Machine-learning estimates, not calculations

| formula | method | remark | result |
|---|---|---|---|
| ZrSi2(010) (Cmcm) with a Ti2O(01-11) (P-3m1) overlayer | surrogate r2SCAN+rVV10 | - | separation work 3.69 J m-2 |
| WC(10-11) (P-6m2) with a ZrTe5(021) (Cmcm) overlayer | surrogate r2SCAN+rVV10 | - | separation work 2 J m-2 |
| ThTe(110) (Pm-3m) with a Ni2In3(01-11) (P-3m1) overlayer | surrogate r2SCAN+rVV10 | - | separation work 1.74 J m-2 |
| I4/m Hf5Te4(110) on P4/mmm FePt(101) | surrogate r2SCAN+rVV10 | - | separation work 2.04 J m-2 |
| CuS(0001) (P63/mmc) with a Co(0001) (P63/mmc) overlayer | surrogate r2SCAN+rVV10 | - | separation work 2.69 J m-2 |
| CaI2(0001) (P-3m1) with a BiOCl(001) (P4/nmm) overlayer | surrogate r2SCAN+rVV10 | - | separation work 0.19 J m-2 |
| YCuS2(100) (Pnma) with an AgAlSe2(101) (I-42d) overlayer | surrogate r2SCAN+rVV10 | - | separation work 0.51 J m-2 |
| Ta(110) (Im-3m) with a CuAu3(100) (Pm-3m) overlayer | surrogate r2SCAN+rVV10 | - | separation work 4.47 J m-2 |
| Cu2MgSiS4(010) (Pmn21) with a Li3N(11-20) (P6/mmm) overlayer | surrogate r2SCAN+rVV10 | - | separation work 1.57 J m-2 |
| P6/mmm YSi2(10-10) on P21212 Pd7Se4(010) | surrogate r2SCAN+rVV10 | - | separation work 2.76 J m-2 |
| Ni3Sn4(001) (C2/m) with a W2B(001) (I4/mcm) overlayer | surrogate r2SCAN+rVV10 | - | separation work 4.08 J m-2 |
| Pd4Se(100) (P-421c) with a HfTe5(021) (Cmcm) overlayer | surrogate r2SCAN+rVV10 | - | separation work 1.89 J m-2 |
| LiO(0001) (P63/mmc) with a HfW2(100) (Fd-3m) overlayer | surrogate r2SCAN+rVV10 | this method failed a lab check: work of separation | separation work 8.2 J m-2 |
| RbGeI3(110) (Pm-3m) with a Ca2SnO4(010) (Pbam) overlayer | surrogate r2SCAN+rVV10 | - | separation work 0.55 J m-2 |
| BeSe(100) (F-43m) with a WB(001) (I41/amd) overlayer | surrogate r2SCAN+rVV10 | this method failed a lab check: work of separation | separation work 1.26 J m-2 |
| MgV2O6(001) (C2/m) with a HoRh(110) (Pm-3m) overlayer | surrogate r2SCAN+rVV10 | this method failed a lab check: work of separation | separation work 2.15 J m-2 |
| Pt(111)/Mo2C(110) | surrogate r2SCAN+rVV10 | this method has passed no lab check, and failed one on pairs that react | ideal work of separation (W_sep) 4.54 J m-2 |
| Cmcm Hf3AlN(001) on Pnma LaYO3(100) | surrogate r2SCAN+rVV10 | this method failed a lab check: work of separation | separation work 1.96 J m-2 |
| R-3m PdCoO2(01-12) on P42/mnm TaO2(100) | surrogate r2SCAN+rVV10 | - | separation work 1.29 J m-2 |
| Ag(001)/Y-terminated YB2(0001) | surrogate r2SCAN+rVV10 | this method has passed no lab check, and failed one on pairs that react | ideal work of separation (W_sep) 2.44 J m-2 |
| LuNiSb(110) (F-43m) with an Al(100) (Fm-3m) overlayer | surrogate r2SCAN+rVV10 | this method failed a lab check: work of separation | separation work 2.03 J m-2 |
| P-62m Pt2Ge(10-10) on P6/mmm YbSi2(11-21) | surrogate r2SCAN+rVV10 | - | separation work 3.2 J m-2 |
| Th2N2Te(103) (I4/mmm) with an AlGaN2(010) (Pmc21) [wurtzite (10-10)] overlayer | surrogate r2SCAN+rVV10 | - | separation work 1.28 J m-2 |
| BaSnF6(11-20) (R-3) with a TaNi3(001) (Pmmn) overlayer | surrogate r2SCAN+rVV10 | this method failed a lab check: work of separation | separation work 0.54 J m-2 |